Machine-learning estimates, not calculations

{"compound": "rhombohedral Ti5Al2C3(0001) deposited on monoclinic Co2Al9(101)", "method": "ML-predicted r²SCAN+rVV10", "work of interfacial separation [J/m²]": 4}